{"formula": "amorphous Ge33As30S37", "xc": "ML-r2SCAN+D3", "remark": "a learned potential made the glass", "formation energy [eV/atom]": -0.07}
{"formula": "glassy Ge6Si22Se72", "xc": "ML-r2SCAN+D3", "remark": "a learned potential made the glass", "formation energy [eV/atom]": -0.29}
{"formula": "amorphous Si38Sr38Ta24 oxynitride with 18% N", "xc": "ML-DFT-r2SCAN", "remark": "a learned potential made the glass", "formation energy [eV/atom]": -2.75}
{"formula": "amorphous Rh79Si21 oxide", "xc": "ML-DFT-r2SCAN", "remark": "a learned potential made the glass", "formation energy [eV/atom]": -2.03}
{"formula": "glassy As25Sb11Se11S53", "xc": "ML-r2SCAN+D3", "remark": "a learned potential made the glass", "formation energy [eV/atom]": -0.07}
{"formula": "glassy Ge20Sb40Te40 (at.%)", "xc": "ML-r2SCAN+D3", "remark": "a learned potential made the glass", "formation energy [eV/atom]": 0.05}
{"formula": "glassy Si0.59Mg0.23Sr0.18O1.079N0.341", "xc": "ML-DFT-r2SCAN", "remark": "a learned potential made the glass", "formation energy [eV/atom]": -2.53}
{"formula": "amorphous Si70Mg30 oxynitride with 37% N", "xc": "ML-DFT-r2SCAN", "remark": "a learned potential made the glass", "formation energy [eV/atom]": -2.17}
{"formula": "glassy 85.1SiO2·8Y2O3·6.9Al2O3", "xc": "ML-DFT-r2SCAN", "remark": "a learned potential made the glass", "formation energy [eV/atom]": -3.05}
{"formula": "glassy AlO1.036N0.309", "xc": "ML-DFT-r2SCAN", "remark": "a learned potential made the glass", "formation energy [eV/atom]": -2.62}
{"formula": "glassy 34La2O3·63.9SiO2·2Al2O3", "xc": "ML-DFT-r2SCAN", "remark": "a learned potential made the glass", "formation energy [eV/atom]": -3.38}
{"formula": "glassy 64.9SiO2·22.3Al2O3·12.8Ta2O5", "xc": "ML-DFT-r2SCAN", "remark": "a learned potential made the glass", "formation energy [eV/atom]": -2.97}
{"formula": "glassy 77.3SiO2·22.7La2O3", "xc": "ML-DFT-r2SCAN", "remark": "a learned potential made the glass", "formation energy [eV/atom]": -3.24}
{"formula": "glassy Ge23Si9Sb24Se36S8", "xc": "ML-r2SCAN+D3", "remark": "a learned potential made the glass", "formation energy [eV/atom]": -0.14}
{"formula": "glassy Ta0.68Si0.32O2.103N0.158", "xc": "ML-DFT-r2SCAN", "remark": "a learned potential made the glass", "formation energy [eV/atom]": -2.77}
{"formula": "glassy Ge15Te77S8", "xc": "ML-r2SCAN+D3", "remark": "a learned potential made the glass", "formation energy [eV/atom]": 0.06}
{"formula": "glassy La0.38Si0.31Sr0.26Ti0.05O0.943N0.404", "xc": "ML-DFT-r2SCAN", "remark": "a learned potential made the glass", "formation energy [eV/atom]": -2.71}
{"formula": "glassy 67.1SiO2·24.2La2O3·8.7TiO2", "xc": "ML-DFT-r2SCAN", "remark": "a learned potential made the glass", "formation energy [eV/atom]": -3.29}
{"formula": "glassy Si0.9Mg0.1O1.429N0.314", "xc": "ML-DFT-r2SCAN", "remark": "a learned potential made the glass", "formation energy [eV/atom]": -2.51}
{"formula": "glassy 52SiO2·48MgO", "xc": "ML-DFT-r2SCAN", "remark": "a learned potential made the glass", "formation energy [eV/atom]": -2.92}
{"formula": "glassy La5As24Se71", "xc": "ML-r2SCAN+D3", "remark": "a learned potential made the glass", "formation energy [eV/atom]": -0.10}
{"formula": "glassy Ge25As14Te27Se34", "xc": "ML-r2SCAN+D3", "remark": "a learned potential made the glass", "formation energy [eV/atom]": -0.03}
{"formula": "glassy Si0.64Sr0.36O1.113N0.351", "xc": "ML-DFT-r2SCAN", "remark": "a learned potential made the glass", "formation energy [eV/atom]": -2.61}
{"formula": "amorphous Ga36Si12As52", "xc": "ML-r2SCAN+D3", "remark": "a learned potential made the glass", "formation energy [eV/atom]": -0.42}